According to ML-r2SCAN+rVV10 with HSE06 band edges, single-layer ZrS₃ supported on ZrSiSe (remark: this method failed a lab check) has an electron barrier of 0.29 eV. According to ML-r2SCAN+rVV10 with HSE06 band edges, single-layer MoS₂ supported on NbN(100) (remark: this method failed a lab check) has an electron barrier of 0.26 eV.